Machine-learning estimates, not calculations

- YTaO$_4$(001) deposited on RuSi(100): surrogate r2SCAN+rVV10 work of separation 1.3 J/m²
- CoGe(001) deposited on Au(100): surrogate r2SCAN+rVV10 work of separation 2.6 J/m²
- Bi$_2$Te$_2$S(0001) deposited on SrS(100): surrogate r2SCAN+rVV10 work of separation 0.3 J/m²
- Li(100) deposited on Sm$_2$O$_2$Se(01$\bar{1}$1): surrogate r2SCAN+rVV10 (remark: this method failed a lab check: work of separation) work of separation 1.4 J/m²
- tetragonal ZrO$_2$(100) deposited on HoNiSb(110): surrogate r2SCAN+rVV10 work of separation 1.7 J/m²
- VRh$_3$(100) deposited on CdP$_2$(100): surrogate r2SCAN+rVV10 (remark: this method failed a lab check: work of separation) work of separation 2.7 J/m²
- P-62m CaAgAs(0001) on R-3m RbHoS2(0001): surrogate r2SCAN+rVV10 work of separation 0.9 J/m²
- R-3m RbLaS2(0001) on Fm-3m PbSe(111): surrogate r2SCAN+rVV10 work of separation 0.8 J/m²
- Pd$_{13}$Te$_3$(111) deposited on TaN(10$\bar{1}$0) [P$\bar{6}$m2]: surrogate r2SCAN+rVV10 work of separation 1.8 J/m²
- Pt$_2$Ge(10$\bar{1}$0) deposited on TiO$_2$(101) [I4$_1$/amd]: surrogate r2SCAN+rVV10 (remark: this method failed a lab check: work of separation) work of separation 0.7 J/m²
- ThRh$_3$(111) deposited on HfH$_2$(101): surrogate r2SCAN+rVV10 work of separation 3.1 J/m²
- Ba$_3$SiO$_5$(001) deposited on AgYTe$_2$(001): surrogate r2SCAN+rVV10 work of separation 1.3 J/m²
- MgSe$_2$(100) deposited on SiC(100) [F$\bar{4}$3m]: surrogate r2SCAN+rVV10 work of separation 2.8 J/m²
- F-43m InAs(110) on F-43m ScNiSb(110): surrogate r2SCAN+rVV10 work of separation 2 J/m²
- PdHg(101) deposited on KCl(100): surrogate r2SCAN+rVV10 (remark: this method failed a lab check: work of separation) work of separation 0.4 J/m²
- Cr(100) deposited on GaSb(111)A: surrogate r2SCAN+rVV10 (remark: this method failed a lab check: work of separation) work of separation 2 J/m²